Surrogate-model predictions

We ran ML-HSE06 on the Fe_Ga substitutional defect and Ti at a site normally held by Ga on neighbouring sites in beta-Ga2O3 in C2/m and found that its association energy for Fe_Ga(-1) + Ti_Ga(0) → Fe_Ga–Ti_Ga(-1) is 0.04 eV. We ran ML-HSE06 on Pd on C's site next to a vacancy of Si in 4H-SiC and found that its fixed-charge binding energy (q = -2) is 4.76 eV. When the nearest-neighbour configuration of interstitial O and an extra Be atom between lattice sites in polar orthorhombic HfO2 is calculated with ML-predicted HSE06 (remark: shallow levels aren't counted), the E(+2/0) − E_VBM is 1.8 eV. We ran ML-estimated HSE06 on the nearest-neighbour configuration of Re occupying one Hf site and one Zn atom in place of a host Hf atom in HfZrO4 in Pc (an ordered alloy) (remark: shallow levels aren't counted) and found that its +3/+2 level below the conduction band minimum is 4.94 eV. We ran ML-HSE06 on substitutional Cu on the Al sublattice diffusing with a Al vacancy, q = -5 in θ-Al2O3 and found that its rate-limiting migration barrier is 2.13 eV. We ran ML-HSE06 on Te on O's site next to interstitial H in monoclinic ZrO2 in P21/c and found that its association energy for Te_O(+4) + H_i(+1) → Te_O–H_i(+5) is -0.21 eV. When the first-neighbour pair formed by the K interstitial and the K interstitial in wurtzite GaN in P63mc is calculated with ML-HSE06, the binding energy associated with K_i(+1) + K_i(+1) → K_i–K_i(+2) is -0.31 eV. We ran ML-HSE06 on Pd on Si's site next to interstitial Na in Si-I (remark: shallow levels aren't counted) and found that its +1/0 level relative to the VBM is 0.52 eV. We ran surrogate HSE06 on Te in place of one O atom beside substitutional Sn on the In sublattice in bixbyite In2O3 and found that its E_B (neutral) is 0.07 eV. We ran ML-predicted HSE06 on a nearest-neighbor pair of a K_Ga substitution and Ge at a Ga site in crystalline InGaZnO4, with Ga and Zn ordered in rows (remark: shallow levels aren't counted) and found that its ε(+2/+1) − E_V is 0.13 eV. When an extra K atom between lattice sites with a single Ge atom replacing Cd as its nearest neighbour in sphalerite-type CdTe is calculated with ML-predicted HSE06, the binding energy associated with Ge_Cd(+2) + K_i(+1) → Ge_Cd–K_i(+3) is -0.55 eV. We ran ML-HSE06 on the V_Si defect and one Cd atom in place of a host Si atom side by side in α-quartz SiO2 and found that its energy gain upon Cd_Si(-2) + v_Si(-2) → Cd_Si–v_Si(-4) is -0.82 eV.